Estimated by a model fitted to DFT

* hexagonal CaIn2P2 (0001)/CaFe2O4-type SrY2O4 (001) interface: ML-r2SCAN+rVV10 work per unit area to separate the interface into two free surfaces 1.2 J m-2
* monoclinic TaON (100)/tetragonal Ba4Sb2O (001) interface: ML-r2SCAN+rVV10 work per unit area to separate the interface into two free surfaces 0.97 J m-2
* Li(110) on MgB2(10−11) (aluminium diboride structure): ML-r2SCAN+rVV10 (remark: this method has passed no lab check, and failed one on pairs that react) reversible work per unit area to separate the interface into two free surfaces 1.83 J m-2
* monoclinic Sr2Ru3O10 (10-1)/cubic perovskite KMgH3 (110) interface: ML-r2SCAN+rVV10 (remark: this method failed a lab check: work of separation) work per unit area to separate the interface into two free surfaces 2.09 J m-2
* P42/mnm TaO2(100) on I4/mmm MoSi2(101): ML-r2SCAN+rVV10 work per unit area to separate the interface into two free surfaces 1.65 J m-2
* hexagonal Cd (10-10)/TaN (10-10) [P-6m2] interface: ML-r2SCAN+rVV10 work per unit area to separate the interface into two free surfaces 1.02 J m-2
* Pm-3m PaIr3(100) on I4/mmm Ca4Sb2O(001): ML-r2SCAN+rVV10 (remark: this method failed a lab check: work of separation) work per unit area to separate the interface into two free surfaces 2.15 J m-2
* hexagonal GaS (0001)/orthorhombic Pb3O4 (110) interface: ML-r2SCAN+rVV10 work per unit area to separate the interface into two free surfaces 0.27 J m-2
* trigonal InSiTe3 (0001)/cubic Tl2PtCl6 (111) interface: ML-r2SCAN+rVV10 work per unit area to separate the interface into two free surfaces 0.32 J m-2
* tetragonal AgAuF4 (100)/B3 BeTe (100) interface: ML-r2SCAN+rVV10 work per unit area to separate the interface into two free surfaces 2 J m-2
* tetragonal ZnSiAs2 (110)/double perovskite Ca3WO6 (010) interface: ML-r2SCAN+rVV10 work per unit area to separate the interface into two free surfaces 1.38 J m-2
* K(110) on Ni2B(112) (CuAl2 structure): ML-r2SCAN+rVV10 (remark: this method has passed no lab check, and failed one on pairs that react) reversible work per unit area to separate the interface into two free surfaces 1.42 J m-2
* Cmc21 WP2(111) on Fm-3m Cu(111): ML-r2SCAN+rVV10 work per unit area to separate the interface into two free surfaces 2.61 J m-2
* TiSi2 (111) [Fddd]/hexagonal NbAu2 (11-20) interface: ML-r2SCAN+rVV10 work per unit area to separate the interface into two free surfaces 2.99 J m-2
* cubic Mg2Ge (110)/cubic KBr (100) interface: ML-r2SCAN+rVV10 work per unit area to separate the interface into two free surfaces 0.3 J m-2
* orthorhombic Rh2S3 (001)/trigonal TiS2 (0001) interface: ML-r2SCAN+rVV10 work per unit area to separate the interface into two free surfaces 0.4 J m-2
* D03-ordered Fe3Al (100)/B1 HoAs (100) interface: ML-r2SCAN+rVV10 work per unit area to separate the interface into two free surfaces 2.79 J m-2
* cubic ZrRh3 (111)/hexagonal Ta4AlC3 (0001) interface: ML-r2SCAN+rVV10 work per unit area to separate the interface into two free surfaces 5.21 J m-2
* cubic MgAu (111)/hexagonal MnTe (0001) interface: ML-r2SCAN+rVV10 (remark: this method failed a lab check: work of separation) work per unit area to separate the interface into two free surfaces 1.05 J m-2
* hexagonal Sm (0001)/hexagonal CuS (0001) interface: ML-r2SCAN+rVV10 work per unit area to separate the interface into two free surfaces 4.73 J m-2
* CsCl-type TiRe (110)/cubic Ti2C (100) interface: ML-r2SCAN+rVV10 work per unit area to separate the interface into two free surfaces 4.28 J m-2
* chalcopyrite MgGeP2 (100)/cubic PbS (110) interface: ML-r2SCAN+rVV10 work per unit area to separate the interface into two free surfaces 0.55 J m-2
* tetragonal MgF2 (101)/rhombohedral Sr3P2O8 (0001) interface: ML-r2SCAN+rVV10 work per unit area to separate the interface into two free surfaces 0.63 J m-2
* cubic Ir (100)/fluorite-type PtIn2 (111) interface: ML-r2SCAN+rVV10 work per unit area to separate the interface into two free surfaces 3.09 J m-2